These calculated values have been blurred a little, so none is exact

compound & case & theory & remark & result \\
\hline
monoclinic hafnium dioxide & C$_{\mathrm{O}}$-F$_{\mathrm{O}}$ complex & approximate HSE06 hybrid DFT & C_O–F_O(+7) has rearranged away from the named sites; C_O–F_O(+7) may not be converged; the host may rearrange around C_O(+6); C_O(+6) may not be converged & binding energy of the complex (positive = bound) for Fermi level at the host's own trapped hole's level -1.07 eV \\
low quartz (silicon dioxide) & C$_{\mathrm{O}}$-Hf$_{\mathrm{Si}}$ complex & approximate HSE06 hybrid DFT & C_O–Hf_Si(+2) may not be converged; the host may rearrange around C_O–Hf_Si(+2) & binding energy of the complex (positive = bound) for C$_{\mathrm{O}}^{+2}$ + Hf$_{\mathrm{Si}}^{0}$ -> (C$_{\mathrm{O}}$-Hf$_{\mathrm{Si}}$)$^{+2}$ 1.21 eV \\
4H-carborundum & F$_{\mathrm{C}}$-O$_{\mathrm{i}}$ complex & approximate HSE06 hybrid DFT & - & binding energy of the complex (positive = bound) for E$_F$ = E$_v$ + E$_g$/2 5.11 eV \\